# Approximate values from a learned model for real and hypothetical materials (not simulated directly)

ML-r2SCAN+rVV10 with HSE06 band edges run on La2CuGaSe5 (Cmc21), Zr-for-La substitution (remark: further charges may be stable) finished: transition level below conduction band (0/-1) = 0.01 eV
ML-r2SCAN+rVV10 with HSE06 band edges run on AgMg2InTe4 (I-42m), Cu-for-In substitution (remark: further charges may be stable) finished: transition level below conduction band (0/-1) = 1.53 eV
ML-HSE run on AsSF (P21/m), N-for-S substitution (remark: further charges may be stable) finished: transition level below conduction band (0/-1) = 2.00 eV
ML-HSE run on Ba2La2O5 (C2/m), F on O's site (remark: further charges may be stable) finished: transition level below conduction band (0/-1) = 0.01 eV
ML-HSE run on H4C6N2O5 (P212121), F-for-O substitution (remark: further charges may be stable) finished: transition level below conduction band (0/-1) = 0.79 eV
ML-r2SCAN with HSE06 band edges run on Zn3Mo2WO12 (C2/m), native Mo interstitial (remark: further charges may be stable) finished: transition level below conduction band (0/-1) = 0.53 eV
ML-r2SCAN with HSE06 band edges run on Bi(BF4)3 (P63/m), C-for-Bi substitution (remark: further charges may be stable) finished: transition level below conduction band (0/-1) = 3.64 eV
ML-HSE run on Ca4SnAs4 (P21), Ge-for-As substitution (remark: further charges may be stable) finished: transition level below conduction band (0/-1) = 0.80 eV
ML-HSE run on SrGaF5 (P212121), S-for-F substitution (remark: further charges may be stable) finished: transition level below conduction band (0/-1) = 4.16 eV
ML-r2SCAN with HSE06 band edges run on BeGeP2 (I-42d), Co-for-Ge substitution (remark: further charges may be stable) finished: transition level below conduction band (0/-1) = 1.03 eV
ML-DD-RSH-CAM run on AGGS (I-4), N-for-S substitution (remark: further charges may be stable) finished: transition level below conduction band (0/-1) = 2.33 eV
ML-HSE run on ZnBe3Po4 (P-43m), Cu-for-Be substitution (remark: further charges may be stable) finished: transition level below conduction band (0/-1) = 1.76 eV
ML-r2SCAN+rVV10 with HSE06 band edges run on zinc peroxide (P-3m1), O monovacancy (remark: further charges may be stable) finished: transition level below conduction band (0/-1) = 2.06 eV
ML-HSE run on scandium nitride (P63mc), N antisite on the Sc site (remark: further charges may be stable) finished: transition level below conduction band (0/-1) = 1.42 eV
ML-r2SCAN with HSE06 band edges run on BaCaO2 (Pnma), N-for-O substitution (remark: further charges may be stable) finished: transition level below conduction band (0/-1) = 2.01 eV
ML-HSE run on vanadium(V) oxide (Cc), Ge-for-vanadium substitution (remark: further charges may be stable) finished: transition level below conduction band (0/-1) = 2.04 eV